Surrogate-model predictions

alpha-Al2O3 (R-3c), substitutional Ge on the Al site with interstitial K as its nearest neighbour | ML-predicted HSE06 | complex binding energy with E_F at the conduction band's bottom 1.52 eV
HfZrO4 (Pc), nearest-neighbour configuration of a single Li interstitial and the In_Hf substitutional defect, an ordered alloy | ML-HSE06 | binding energy (positive if they attract) (between neutral defects) 5.02 eV
c-Si, Cr_i-Si_i pair | ML-predicted HSE06 | E_B (neutral) 2.28 eV
wurtzite ZnO (P63mc), C_Zn-Mg_Zn complex | estimated HSE06 | charge-conserving binding energy for C_Zn(+2) + Mg_Zn(0) → C_Zn–Mg_Zn(+2) 0.16 eV
wurtzite GaN, one Nb atom in place of a host Ga atom and one O atom in place of a host N atom on neighbouring sites | ML-predicted HSE06 | binding energy of the +3 complex -1.28 eV
bulk 2H-MoS2, first-neighbour pair formed by Ta substituting for Mo and an interstitial Mo atom | surrogate HSE06 | binding energy of the +1 complex 1.1 eV
wurtzite AlN (P63mc), Mn substituting for Al as a nearest neighbour of S on the N sublattice | ML-HSE06 | reaction energy gain for Mn_Al(-1) + S_N(+1) → Mn_Al–S_N(0) 1.03 eV
monoclinic HfO2, Hf monovacancy in the first coordination shell of a single N interstitial | ML-predicted HSE06 | neutral complex dissociation energy 4.99 eV